Estimates for ideal, clean interfaces

cubic PbTe(100) on cubic RbF(100) by estimated r²SCAN+rVV10 => ideal work of separation (W_sep) 0.3 J m-2
hexagonal AgCoO2(10-10) on rock-salt MgO(100) by estimated r²SCAN+rVV10 => ideal work of separation (W_sep) 0.9 J m-2
cubic HfW2(111) on cubic YIr2(111) by estimated r²SCAN+rVV10 => ideal work of separation (W_sep) 6.5 J m-2
tetragonal Mo5Si3(100) on ε-Cu15Si4(100) by estimated r²SCAN+rVV10 => ideal work of separation (W_sep) 4.1 J m-2
orthorhombic SiS2(110) on cubic ZnS(110) by estimated r²SCAN+rVV10 => ideal work of separation (W_sep) 0.2 J m-2
Zr(0001)/Sr-ended SrZrO3(101) interface by estimated r²SCAN+rVV10 (remark: this method failed a lab check: a work of adhesion's change between two substrates) => separation work 1.5 J m-2
δ-Ni2Si(100) on tetragonal ZrO2(001) by estimated r²SCAN+rVV10 (remark: this method failed a lab check: work of separation) => ideal work of separation (W_sep) 1.7 J m-2
Pnma Mg2SiO4(101) on I-42d MgGeP2(001) by estimated r²SCAN+rVV10 => ideal work of separation (W_sep) 1.4 J m-2
P63/mmc V2AlC(0001) on R-3m BaTiF6(01-12) by estimated r²SCAN+rVV10 (remark: this method failed a lab check: work of separation) => ideal work of separation (W_sep) 1.2 J m-2
Cmcm YSi(111) on F-43m CuI(110) by estimated r²SCAN+rVV10 (remark: this method failed a lab check: work of separation) => ideal work of separation (W_sep) 1.1 J m-2
Pm-3m TmIn3(100) on 4H SiC(0001)A by estimated r²SCAN+rVV10 (remark: this method failed a lab check: work of separation) => ideal work of separation (W_sep) 3.4 J m-2
Cd(0001)/MgSiN2(100) interface by estimated r²SCAN+rVV10 (remark: this method failed its lab check) => separation work 1 J m-2
Heusler Co2FeSi(111) on hexagonal Ni3N(0001) by estimated r²SCAN+rVV10 => ideal work of separation (W_sep) 4.6 J m-2
CsCl-type PrCd(100) on rhombohedral LaCuO3(01-12) by estimated r²SCAN+rVV10 => ideal work of separation (W_sep) 5.9 J m-2
cubic TiN(100) on tetragonal Hf5Te4(110) by estimated r²SCAN+rVV10 => ideal work of separation (W_sep) 1.1 J m-2
P6222 NbSi2(0001) on P63mc AlN(11-20) by estimated r²SCAN+rVV10 (remark: this method failed a lab check: work of separation) => ideal work of separation (W_sep) 2.3 J m-2
cubic LaMg2(100) on rock-salt NaI(110) by estimated r²SCAN+rVV10 (remark: this method failed a lab check: work of separation) => ideal work of separation (W_sep) 0.5 J m-2
P21/m MoTe2(001) on P6/mmm YB2(11-20) by estimated r²SCAN+rVV10 => ideal work of separation (W_sep) 1.1 J m-2
C15 YNi2(111) on tetragonal Pb2ZrTiO6(110) [perovskite (100)] by estimated r²SCAN+rVV10 (remark: this method failed a lab check: work of separation) => ideal work of separation (W_sep) 2.7 J m-2
P63/mmc TaS2(0001) on Fdd2 Au2O3(100) by estimated r²SCAN+rVV10 (remark: this method failed a lab check: work of separation) => ideal work of separation (W_sep) 0.4 J m-2
TiSi2(001) [Cmcm] on orthorhombic TlI(111) by estimated r²SCAN+rVV10 (remark: this method failed a lab check: work of separation) => ideal work of separation (W_sep) 0.5 J m-2
monoclinic Pd7Se2(001) on cubic LaPb3(100) by estimated r²SCAN+rVV10 => ideal work of separation (W_sep) 2.4 J m-2
tetragonal TaMoN(001) on orthorhombic RuAs2(010) by estimated r²SCAN+rVV10 (remark: this method failed a lab check: work of separation) => ideal work of separation (W_sep) 1.5 J m-2
monoclinic Pt6Si5(001) on cubic LaB6(111) by estimated r²SCAN+rVV10 => ideal work of separation (W_sep) 2.3 J m-2